Estimates for ideal, clean interfaces

estimated r²SCAN+rVV10 predicts that a TiAl (101)/HfSiO4 (110) stack (remark: this method failed a lab check: work of separation) has a work of interfacial separation of 1.3 J m⁻².
estimated r²SCAN+rVV10 predicts that a bcc W (111)/YSi (010) stack has a work of interfacial separation of 3.6 J m⁻².
estimated r²SCAN+rVV10 gives a CoSn2 (100)/Ca2Pt3O8 (0001) stack (remark: this method failed a lab check: work of separation) a work of interfacial separation of 1.1 J m⁻².
estimated r²SCAN+rVV10 predicts that a RuAl (100)/LaP (100) stack (remark: this method failed a lab check: work of separation) has a work of interfacial separation of 4.4 J m⁻².
estimated r²SCAN+rVV10 gives a ZrSi (010)/SrCuAs (10-10) stack (remark: this method failed a lab check: work of separation) a work of interfacial separation of 1.4 J m⁻².
estimated r²SCAN+rVV10 gives a NdOCl (001)/IrP3 (100) stack a work of interfacial separation of 0.3 J m⁻².
estimated r²SCAN+rVV10 gives a Nb2B3 (010)/MgH2 (100) stack (remark: this method failed a lab check: work of separation) a work of interfacial separation of 1.9 J m⁻².
estimated r²SCAN+rVV10 predicts that an Y2C3 (110)/MgAg (110) stack has a work of interfacial separation of 1.6 J m⁻².
estimated r²SCAN+rVV10 gives a Gd2BiO2 (001)/Ag (100) stack a work of interfacial separation of 2.1 J m⁻².
estimated r²SCAN+rVV10 gives a NiB (111)/Au (111) stack a work of interfacial separation of 2.4 J m⁻².
estimated r²SCAN+rVV10 predicts that a NaInSe2 (10-14)/Li2S (110) stack has a work of interfacial separation of 0.7 J m⁻².
estimated r²SCAN+rVV10 gives Pnnm CaCl2(110) on C2/c Ta2O5(111) a work of interfacial separation of 0.6 J m⁻².